Machine-learning estimates, not calculations

ML-r2SCAN+rVV10 predicts that the FeB-structured titanium monosilicide (001)/strontium(111) interface (remark: this method has passed no lab check, and failed one on pairs that react) has a work of separation of 1.5 J/m².
ML-r2SCAN+rVV10 predicts that TaNi2(110) on manganese aluminum (001) has a work of separation of 4.2 J/m².
ML-r2SCAN+rVV10 predicts that Co2FeAl(100) on thorium monophosphide (100) has a work of separation of 3.8 J/m².
ML-r2SCAN+rVV10 gives SRO(100) on titanium aluminide (001) a work of separation of 4.3 J/m².
ML-r2SCAN+rVV10 gives silver chloride (100) on lithium fluoride (100) a work of separation of 0.3 J/m².
ML-r2SCAN+rVV10 gives Im-3m V(110) on P-31c Ti6O(10-10) a work of separation of 4.2 J/m².
ML-r2SCAN+rVV10 predicts that cesium dichloroiodide (01-12) on strontium cyanamide (01-12) has a work of separation of 0.3 J/m².
ML-r2SCAN+rVV10 gives MgAg(110) on platinum(110) a work of separation of 3.7 J/m².
ML-r2SCAN+rVV10 predicts that silicon(100) on AgIn5Se8(001) has a work of separation of 1.1 J/m².
ML-r2SCAN+rVV10 gives niobium(110) on aluminum(111) a work of separation of 3.7 J/m².
ML-r2SCAN+rVV10 predicts that F-43m NbRuSb(110) on P-4m2 InGaSb2(100) [zincblende (110)] has a work of separation of 2.2 J/m².
ML-r2SCAN+rVV10 gives strontium oxide (100) on rubidium hexachloroplatinate (111) a work of separation of 0.5 J/m².
ML-r2SCAN+rVV10 predicts that Fm-3m Co(100) on Fm-3m TiC(100) has a work of separation of 3.4 J/m².
ML-r2SCAN+rVV10 gives barium nickelate (10-10) on lanthanum chromite (110) a work of separation of 1.2 J/m².
ML-r2SCAN+rVV10 predicts that the monoclinic tungsten trioxide-structured tungsten trioxide (010)/ruthenium aluminide (110) interface (remark: this method failed a lab check: a work of adhesion's change between two substrates) has a work of separation of 1.2 J/m².
ML-r2SCAN+rVV10 predicts that Immm Ti3B4(001) on P41212 TeO2(101) (remark: this method failed a lab check: work of separation) has a work of separation of 3.4 J/m².
ML-r2SCAN+rVV10 predicts that iron palladium (001) on La2BiO2(103) has a work of separation of 2 J/m².
ML-r2SCAN+rVV10 gives bismuth(01-12) on rhodium monotelluride (10-10) a work of separation of 0.7 J/m².
ML-r2SCAN+rVV10 predicts that gold(111) on Zr2Ni(110) has a work of separation of 3.8 J/m².
ML-r2SCAN+rVV10 predicts that copper dialuminide (101) on niobium(110) has a work of separation of 3.5 J/m².
ML-r2SCAN+rVV10 predicts that silicon(110) on lanthanum tantalate (100) has a work of separation of 1.3 J/m².
ML-r2SCAN+rVV10 gives hafnium triselenide (001) on orthorhombic bismuth vanadate (010) a work of separation of 0.3 J/m².
ML-r2SCAN+rVV10 predicts that P213 PdGa(100) on Pm-3m HfIr3(100) has a work of separation of 3.9 J/m².
ML-r2SCAN+rVV10 predicts that tin(110) on indium fluoride (10-14) (remark: this method failed a lab check: work of separation) has a work of separation of 1 J/m².